Properties predicted by machine learning for materials that may not exist (not first-principles results):

ML-r²SCAN+rVV10 gives a tetragonal InGaAs2(100) [zincblende (110)]/cubic cesium lead chloride (100) stack an interface dipole of 0.75 eV.

ML-r²SCAN+rVV10 gives P213 RuSi(110) on Pnma Sb2S3(100) an interface dipole of 0.46 eV.

ML-r²SCAN+rVV10 gives Pm-3m YAg(110) on R-3c Ga2O3(01-12) an interface dipole of -0.56 eV.

ML-r²SCAN+rVV10 gives a cubic FeNi3(100)/tetragonal thallium tetrafluoroaluminate (001) stack an interface dipole of 1.20 eV.

ML-r²SCAN+rVV10 predicts that Pnnm Pd2B(010) on P2/c MgWO4(010) has an interface dipole of 0.61 eV.

ML-r²SCAN+rVV10 gives an α-Li2O(111)/rhombohedral magnesium titanate (01-12) stack an interface dipole of -1.63 eV.

ML-r²SCAN+rVV10 predicts that a rhombohedral molybdenum disulfide (0001)/M-LiTa3O8(010) stack has an interface dipole of -0.35 eV.

ML-r²SCAN+rVV10 predicts that a rhombohedral Ga7Te10(01-12)/orthorhombic Na3AgO2(001) stack has an interface dipole of 2.64 eV.

ML-r²SCAN+rVV10 predicts that an α-W(111)/hexagonal aluminum nitride (10-10) stack has an interface dipole of 0.50 eV.

ML-r²SCAN+rVV10 predicts that a hexagonal magnesium(0001)/orthorhombic zinc monoarsenide (001) stack has an interface dipole of -0.60 eV.

ML-r²SCAN+rVV10 predicts that P63/mmc Hf(10-11) on F-43m BeSe(111)A, fit 3 has an interface dipole of 0.22 eV.

ML-r²SCAN+rVV10 gives a hexagonal YCuO2(11-20)/wurtzite-stannite Cu2HgSiSe4(010) stack an interface dipole of -1.05 eV.

ML-r²SCAN+rVV10 predicts that a zinc-blende silver iodide (110)/cubic silicon(110) stack, coincidence cell 2 has an interface dipole of -0.27 eV.

ML-r²SCAN+rVV10 predicts that a layered lithium niobite (0001)/orthorhombic thallium fluoroberyllate (100) stack has an interface dipole of -1.59 eV.

ML-r²SCAN+rVV10 gives a face-centered cubic gold(100)/double perovskite tricalcium tungstate (001) stack an interface dipole of 1.86 eV.

ML-r²SCAN+rVV10 gives a body-centered cubic molybdenum(110)/orthorhombic silicon diselenide (010) stack an interface dipole of -0.09 eV.